Crystal & Space group & System & Functional & Remark & Result \\
\hline
Cd3BeS4 & P-43m & N on S's site & ML-HSE06 & further charges may be stable & acceptor level (0/−1) above E$_v$ 0.69 eV \\
1L GaS supported on As (01$\bar{1}$2) & - & - & ML-r²SCAN+rVV10 & - & energy per unit area to separate the interface into unrelaxed slabs 0.29 J/m^2 \\
RbHgNO$_3$Br$_2$ & P6$_3$/mmc & - & ML-r²SCAN+rVV10 & - & hole effective mass 13.5 m_e \\
TlOs$_2$Hf$_3$ & P4/mmm & - & ML-PBEsol & - & G 75 GPa \\
SrMn(SO4)2 & R-3 & - & ML-r²SCAN+U+rVV10 & - & conduction-band effective mass 0.55 m_e \\
1L α-In$_2$Se$_3$ (octahedral In down) supported on Ti$_3$C$_2$Cl$_2$ & - & - & ML-r²SCAN+rVV10 with HSE06 band edges & this method failed a lab check & Φ$_{Bn}$ -0.19 eV \\
Na (110) bonded to BaO-terminated cubic perovskite-type BaTiO$_3$ (001) & - & - & ML-r²SCAN+rVV10 & this method failed a lab check & work of separation 0.40 J/m^2 \\
1L SnS supported on Pd (111) & - & - & ML-r²SCAN+rVV10 with HSE06 band edges & this method failed a lab check & Φ$_{Bn}$ 0.94 eV \\
amorphous Sr$_{0.93}$Al$_{0.07}$O$_x$N$_y$ (N/(N+O) = 0.85) & - & - & ML-r²SCAN with HSE06's shift & a learned potential made the glass; this method failed a lab check & predicted Tauc-plot optical bandgap 2.11 eV \\
Re(0001) on B-ended MoB2(0001) (rhombohedral MoB2 structure) & - & - & ML-r²SCAN+rVV10 & this method failed a lab check & work of separation 4.83 J/m^2 \\
Ta$_2$ZrC & Cmmm & - & ML-r2SCAN & - & intrinsic resistivity at 300 K 20.4 μΩ-cm \\
Sc$_6$Rb$_2$Te$_9$ & P6$_3$/mcm & (11$\bar{2}$1) slab & ML-r²SCAN+rVV10 & - & work function φ 3.59 eV \\